Properties predicted by machine learning for real and hypothetical materials (not calculations)

ML-r2SCAN on a learned potential's paths gives Ni migration by the interstitial mechanism in NiGe4 [P3121] (path: the easiest) a migration barrier of 0.7 eV. ML-r2SCAN gives Al3Zr2Si2 [No. 12] a bulk modulus of 120 GPa. ML-r2SCAN+rVV10 gives Al3LiAs2Te2 [No. 115] (temperature: 300) a mean lattice thermal conductivity with one isotope of each element at 300 K by the Boltzmann equation in r2SCAN of 18 W/(m K). ML-r2SCAN gives amorphous Al39Si34La14Y13 oxide (remark: a learned potential made the glass) an estimated gap with tail states of 4.4 eV.